{"compound": "monoclinic Ag4CdSi2Te7", "space_group": "Cc, monoclinic", "method": "ML-r²SCAN", "maximum longitudinal piezoelectric voltage coefficient [mV m/N]": 39}
{"compound": "tetragonal magnesium silicon nitride (MgSiN2)", "space_group": "I-42d, tetragonal", "method": "ML-r²SCAN", "maximum longitudinal piezoelectric voltage coefficient [mV m/N]": 40}
{"compound": "triclinic Ge3(PO4)F3", "space_group": "P1, triclinic", "method": "ML-r²SCAN", "maximum longitudinal piezoelectric voltage coefficient [mV m/N]": 343}
{"compound": "monoclinic FeHf3O8", "space_group": "Cm, monoclinic", "method": "ML-r2SCAN+U and HSE06", "maximum longitudinal piezoelectric voltage coefficient [mV m/N]": 54}
{"compound": "MgZnTeS", "space_group": "P-4m2", "method": "ML-r²SCAN", "maximum longitudinal piezoelectric voltage coefficient [mV m/N]": 35}
{"compound": "Hf2Sc3RhS11", "space_group": "P1", "method": "ML-r2SCAN+rVV10 and r2SCAN", "maximum longitudinal piezoelectric voltage coefficient [mV m/N]": 55}
{"compound": "BCr3O8", "space_group": "Cm", "method": "ML-r2SCAN+U and HSE06", "maximum longitudinal piezoelectric voltage coefficient [mV m/N]": 43}
{"compound": "monoclinic lanthanum scandate (LaScO3)", "space_group": "C2, monoclinic", "method": "ML-r²SCAN", "maximum longitudinal piezoelectric voltage coefficient [mV m/N]": 15}
{"compound": "PbMg11Te12", "space_group": "P3m1", "method": "ML-r²SCAN", "maximum longitudinal piezoelectric voltage coefficient [mV m/N]": 97}
{"compound": "triclinic BaAg2SnSe2S2", "space_group": "P1, triclinic", "method": "ML-r²SCAN", "maximum longitudinal piezoelectric voltage coefficient [mV m/N]": 57}
{"compound": "triclinic SrAg2SnSeS3", "space_group": "P1, triclinic", "method": "ML-r²SCAN", "maximum longitudinal piezoelectric voltage coefficient [mV m/N]": 76}
{"compound": "monoclinic RbAu(BrO3)4", "space_group": "C2, monoclinic", "method": "ML-r²SCAN", "maximum longitudinal piezoelectric voltage coefficient [mV m/N]": 203}
{"compound": "cubic ZrFeIrAl", "space_group": "F-43m, cubic", "method": "ML-r²SCAN", "maximum longitudinal piezoelectric voltage coefficient [mV m/N]": 6}
{"compound": "triclinic ZnAl2TeSe3", "space_group": "P1, triclinic", "method": "ML-r2SCAN+rVV10 and r2SCAN", "maximum longitudinal piezoelectric voltage coefficient [mV m/N]": 23}
{"compound": "monoclinic AgAlTeS", "space_group": "Cc, monoclinic", "method": "ML-r2SCAN+rVV10 and r2SCAN", "maximum longitudinal piezoelectric voltage coefficient [mV m/N]": 66}
{"compound": "trigonal ordered Zn0.5Cd0.5Se", "space_group": "P3m1, trigonal", "method": "ML-r2SCAN+rVV10 and r2SCAN", "maximum longitudinal piezoelectric voltage coefficient [mV m/N]": 60}
{"compound": "orthorhombic Ra2AcScO5", "space_group": "Cmc2_1, orthorhombic", "method": "ML-r²SCAN", "maximum longitudinal piezoelectric voltage coefficient [mV m/N]": 99}
{"compound": "hexagonal Na6MgO4", "space_group": "P6_3mc, hexagonal", "method": "ML-r²SCAN", "maximum longitudinal piezoelectric voltage coefficient [mV m/N]": 49}
{"compound": "rhombohedral Sb3InSe6", "space_group": "R3m, rhombohedral", "method": "ML-r2SCAN+rVV10 and r2SCAN", "maximum longitudinal piezoelectric voltage coefficient [mV m/N]": 102}
{"compound": "orthorhombic Li8Ge2TeSe7", "space_group": "Pmn2_1, orthorhombic", "method": "ML-r2SCAN+rVV10 and r2SCAN", "maximum longitudinal piezoelectric voltage coefficient [mV m/N]": 91}
{"compound": "tetragonal Gd2Zn2GeO7", "space_group": "P-42_1m, tetragonal", "method": "ML-r2SCAN and HSE06", "maximum longitudinal piezoelectric voltage coefficient [mV m/N]": 25}
{"compound": "triclinic MgAl2Te3Se", "space_group": "P1, triclinic", "method": "ML-r2SCAN+rVV10 and r2SCAN", "maximum longitudinal piezoelectric voltage coefficient [mV m/N]": 44}
{"compound": "Be13Zn13Si3P16", "space_group": "C222", "method": "ML-r²SCAN", "maximum longitudinal piezoelectric voltage coefficient [mV m/N]": 13}